Machine-learning estimates for possibly hypothetical materials

ML-DFT-r2SCAN gives the In–Ta exchange defect in In3TaO7 in Cmcm, orthorhombic (charge: 0) an energy to exchange two nearby atoms of 0.72 eV. ML-DFT-r2SCAN predicts that the Sb–Rh exchange defect in RhSb in P6_3/mmc, hexagonal (charge: 0) has an energy to exchange two nearby atoms of 4.00 eV. ML-DFT-r2SCAN predicts that the N–H exchange defect in C18H14N2O2 in C2, monoclinic (charge: 0) has an energy to exchange two nearby atoms of 0.29 eV. ML-DFT-r2SCAN predicts that the Ag–Pd exchange defect in HfPdAg in Cmcm, orthorhombic (charge: 0) has an energy to exchange two nearby atoms of 0.49 eV. ML-DFT-r2SCAN gives the Pd–Te exchange defect in PdGe3Te4 in F-43m, cubic (charge: 0) an energy to exchange two nearby atoms of 1.44 eV. ML-r²SCAN+U gives the Cr–Sm exchange defect in Ca2Sm2AlCr2O10 in P-1, triclinic (charge: 0) an energy to exchange two nearby atoms of 3.35 eV. ML-DFT-r2SCAN gives the W–Te exchange defect in NbWTe4 in Pmn2_1, orthorhombic (charge: 0) an energy to exchange two nearby atoms of 4.80 eV. ML-DFT-r2SCAN predicts that the W–N exchange defect in W4NO in Pm, monoclinic (charge: 0) has an energy to exchange two nearby atoms of 5.85 eV. ML-DFT-r2SCAN gives the Si–Pd exchange defect in Ca5Pd6Si6 in Im-3m, cubic (charge: 0) an energy to exchange two nearby atoms of 1.20 eV. ML-DFT-r2SCAN predicts that the O–Zn exchange defect in ZnO2 (zinc dioxide) in P2_1/c, monoclinic (charge: 0) has an energy to exchange two nearby atoms of 4.15 eV. ML-r²SCAN+U gives Ca and Si on each other's sites in Ca2SiO4 in Fd-3m (charge: 0) an energy to exchange two nearby atoms of 3.53 eV. ML-DFT-r2SCAN predicts that the Mg–Si exchange defect in SrMgSi in P4/nmm, tetragonal (charge: 0) has an energy to exchange two nearby atoms of 3.28 eV. ML-DFT-r2SCAN gives In and Rh on each other's sites in In18Ni6PdRh3 in Cm (charge: 0) an energy to exchange two nearby atoms of 1.71 eV. ML-DFT-r2SCAN predicts that the Hg–Zr exchange defect in Zr6Hg6C5 in P-3m1, trigonal (charge: 0) has an energy to exchange two nearby atoms of 3.96 eV. ML-DFT-r2SCAN gives Ce and Sr on each other's sites in K2SrCeF8 in I-4m2 (charge: 0) an energy to exchange two nearby atoms of 1.22 eV. ML-DFT-r2SCAN gives the Sn–Ga exchange defect in InGaSn in I4mm, tetragonal (charge: 0) an energy to exchange two nearby atoms of 0.07 eV. ML-DFT-r2SCAN gives the Sc–Mn exchange defect in MnSc in P4/mmm, tetragonal (charge: 0) an energy to exchange two nearby atoms of 1.07 eV. ML-DFT-r2SCAN predicts that the Cu–V exchange defect in VCuO3 in R-3c, rhombohedral (charge: 0) has an energy to exchange two nearby atoms of 1.15 eV. ML-DFT-r2SCAN predicts that the C–V exchange defect in V8AlC4 in C2/m, monoclinic (charge: 0) has an energy to exchange two nearby atoms of 7.19 eV. ML-DFT-r2SCAN predicts that the Ge–Ca exchange defect in ordered Sr0.5Ca0.5Ge in I-42m, tetragonal (charge: 0) has an energy to exchange two nearby atoms of 3.19 eV. ML-DFT-r2SCAN predicts that the Ti–Nb exchange defect in Nb2TiB2 in P4/mbm, tetragonal (charge: 0) has an energy to exchange two nearby atoms of 0.15 eV. ML-DFT-r2SCAN predicts that the Se–Tc exchange defect in TcSeO4 in I4_1md, tetragonal (charge: 0) has an energy to exchange two nearby atoms of 2.24 eV. ML-DFT-r2SCAN gives the Al–In exchange defect in ordered In0.75Al0.25N in Cm, monoclinic (charge: 0) an energy to exchange two nearby atoms of -0.47 eV. ML-DFT-r2SCAN gives the Ge–Mg exchange defect in spinel magnesium orthogermanate (charge: 0) an energy to exchange two nearby atoms of 2.36 eV. ML-DFT-r2SCAN predicts that the Cl–O exchange defect in KClO2 (potassium chlorite) in Cm, monoclinic (charge: 0) has an energy to exchange two nearby atoms of 2.41 eV. ML-DFT-r2SCAN gives the Nb–W exchange defect in NbW5F4 in Cm, monoclinic (charge: 0) an energy to exchange two nearby atoms of 0.04 eV. ML-DFT-r2SCAN predicts that the Cu–Si exchange defect in CuSi2N3 in Imm2, orthorhombic (charge: 0) has an energy to exchange two nearby atoms of 3.03 eV. ML-r²SCAN+rVV10 predicts that the S–W exchange defect in WS2 (tungsten(IV) sulfide) in R3m, rhombohedral (charge: 0) has an energy to exchange two nearby atoms of 9.77 eV. ML-DFT-r2SCAN gives the Co–Ag exchange defect in Co6AgP4 in P-6m2, hexagonal (charge: 0) an energy to exchange two nearby atoms of 1.64 eV. ML-DFT-r2SCAN predicts that the Ta–Ti exchange defect in TiTaN2 in P4/mmm, tetragonal (charge: 0) has an energy to exchange two nearby atoms of -0.29 eV. ML-DFT-r2SCAN gives the Ir–Ga exchange defect in Ga4Ir5 in Cmmm, orthorhombic (charge: 0) an energy to exchange two nearby atoms of 1.44 eV. ML-r²SCAN+rVV10 predicts that O and S on each other's sites in Y2OS2 in P4/nmm (charge: 0) has an energy to exchange two nearby atoms of 2.69 eV.